Calculated results with some random noise added

Compound	Symmetry	System	Functional	Result
ZnO	P63mc	F migration by the interstitial mechanism, wurtzite, charge -1	approximate r²SCAN	migration barrier (within the (0 0 1) plane) 0.41 eV
ferroelectric orthorhombic HfO2	-	complex formed by a Si atom occupying a Hf lattice site and a Ti atom occupying a Hf lattice site	approximate HSE	binding energy (positive if they attract) (Si_Hf(0) + Ti_Hf(0) → Si_Hf–Ti_Hf(0)) 0.49 eV